Predictions of a model fitted to DFT for materials that may not exist.

We ran ML-r2SCAN+rVV10 on NH4CsI2 (I41/amd) and found that its m$_e$* is 0.34 m_0.

We ran ML-r2SCAN+rVV10 on Pd(PO$_3$)$_2$ (#14) and found that its m$_e$* is 14.3 m_0.

We ran ML-r2SCAN+U on Sc$_4$Ni$_3$MnO$_{12}$ (#2) and found that its m$_e$* is 3.3 m_0.

When RbLiSnO$_2$ (#12) is calculated with ML-r2SCAN, the m$_e$* is 0.88 m_0.

When C$_{22}$H$_{16}$N$_2$O$_{12}$ (#2) is calculated with ML-r2SCAN+rVV10, the m$_e$* is 6.4 m_0.

We ran ML-r2SCAN on NaSb$_3$O$_4$Cl$_2$ (#38) and found that its m$_e$* is 0.55 m_0.

When Ag$_2$InGaTe$_2$Se$_2$ (#5) is calculated with ML-r2SCAN+rVV10, the m$_e$* is 0.088 m_0.

When Sr2YTaO6 (C2/m) is calculated with ML-r2SCAN, the m$_e$* is 0.76 m_0.